Machine-learning estimates for known or invented materials (not calculations)

Within ML-r²SCAN with HSE06 band edges, TiCu/O-terminated diamond(100) (remark: this method failed a lab check) is found to have an n-SBH of 2.92 eV. Within ML-r²SCAN with HSE06 band edges, PtGe2 on Si(111), with segregated Se (remark: this method failed a lab check) is found to have an n-SBH of 0.51 eV.